# ML estimates for possibly hypothetical materials

With ML-HSE06 + spin-orbit coupling, we obtain for In0.0625Al0.3125Ga0.625N/In0.25Al0.375Ga0.375N on GaN(0001) (remark: this method failed a lab check) a band offset CBM(In0.25Al0.375Ga0.375N) − CBM(In0.0625Al0.3125Ga0.625N) of -0.43 eV. With ML-HSE06 + spin-orbit coupling, we obtain for Zn0.75Cd0.25Se0.4375Te0.5625/In0.6875Al0.3125As on InP(110) (remark: this method failed a lab check) a band offset CBM(In0.6875Al0.3125As) − CBM(Zn0.75Cd0.25Se0.4375Te0.5625) of -0.43 eV. With ML-HSE06 + spin-orbit coupling, we obtain for a CdSe/In0.4375Al0.5625As0.5Sb0.5 heterostructure, pseudomorphic on GaSb(001) (remark: this method failed a lab check) a band offset CBM(In0.4375Al0.5625As0.5Sb0.5) − CBM(CdSe) of 0.75 eV. With ML-HSE06 + spin-orbit coupling, we obtain for an In0.1875Ga0.8125As/ZnS0.625Te0.375 heterostructure, pseudomorphic on GaAs(001) (remark: this method failed a lab check) a band offset CBM(ZnS0.625Te0.375) − CBM(In0.1875Ga0.8125As) of 0.49 eV. Calculations on a Cd0.0625Mg0.9375Se/InP heterostructure, pseudomorphic on InP(001) with ML-HSE06 + spin-orbit coupling (remark: this method failed a lab check) yield a band offset CBM(InP) − CBM(Cd0.0625Mg0.9375Se) of -0.70 eV. Calculations on an AlAs0.5625P0.4375/Al0.375Ga0.625P heterostructure, pseudomorphic on AlAs0.4375P0.5625(110) with ML-HSE06 + spin-orbit coupling (remark: this method failed a lab check) yield a band offset CBM(Al0.375Ga0.625P) − CBM(AlAs0.5625P0.4375) of 0.23 eV. Calculations on an In0.5625Al0.25Ga0.1875As/In0.25Ga0.75As0.75Sb0.25 heterostructure, pseudomorphic on GaSb(001) with ML-HSE06 + spin-orbit coupling (remark: this method failed a lab check) yield a band offset CBM(In0.25Ga0.75As0.75Sb0.25) − CBM(In0.5625Al0.25Ga0.1875As) of -0.12 eV. Calculations on GaN/InN on GaN(0001) with ML-HSE06 + spin-orbit coupling (remark: this method failed a lab check) yield a band offset CBM(InN) − CBM(GaN) of -1.37 eV. Calculations on an In0.5625Ga0.4375As/Al0.4375Ga0.5625As heterostructure, pseudomorphic on GaAs(110) with ML-HSE06 + spin-orbit coupling (remark: this method failed a lab check) yield a band offset CBM(Al0.4375Ga0.5625As) − CBM(In0.5625Ga0.4375As) of 0.70 eV. Calculations on an Al0.625Ga0.375As0.3125P0.6875/In0.5Al0.5P heterostructure, pseudomorphic on GaAs0.1875P0.8125(001) with ML-HSE06 + spin-orbit coupling (remark: this method failed a lab check) yield a band offset CBM(In0.5Al0.5P) − CBM(Al0.625Ga0.375As0.3125P0.6875) of -0.07 eV. With ML-HSE06 + spin-orbit coupling, we obtain for a Zn0.25Cd0.5Mg0.25S/GaAs heterostructure, pseudomorphic on ZnSe(001) (remark: this method failed a lab check) a band offset CBM(GaAs) − CBM(Zn0.25Cd0.5Mg0.25S) of 0.19 eV. Calculations on a Si0.8125Ge0.1875/MgS0.8125Se0.1875 heterostructure, pseudomorphic on Ge(110) with ML-HSE06 + spin-orbit coupling (remark: this method failed a lab check) yield a band offset CBM(MgS0.8125Se0.1875) − CBM(Si0.8125Ge0.1875) of 0.60 eV. Calculations on a GaAs0.625P0.1875Sb0.1875/MgS heterostructure, pseudomorphic on GaAs0.25P0.75(110) with ML-HSE06 + spin-orbit coupling (remark: this method failed a lab check) yield a band offset CBM(MgS) − CBM(GaAs0.625P0.1875Sb0.1875) of 0.40 eV. With ML-HSE06 + spin-orbit coupling, we obtain for an In0.5625Al0.3125Ga0.125P/In0.625Al0.375As0.375P0.625 heterostructure, pseudomorphic on GaAs(001) (remark: this method failed a lab check) a band offset CBM(In0.625Al0.375As0.375P0.625) − CBM(In0.5625Al0.3125Ga0.125P) of -0.10 eV. Calculations on a GaAs/In0.0625Al0.875Ga0.0625P heterostructure, pseudomorphic on GaAs(001) with ML-HSE06 + spin-orbit coupling (remark: this method failed a lab check) yield a band offset CBM(In0.0625Al0.875Ga0.0625P) − CBM(GaAs) of -0.24 eV. Calculations on Hg0.5625Cd0.3125Mg0.125S0.375Se0.625/InP on InP(110) with ML-HSE06 + spin-orbit coupling (remark: this method failed a lab check) yield a band offset CBM(InP) − CBM(Hg0.5625Cd0.3125Mg0.125S0.375Se0.625) of 0.69 eV.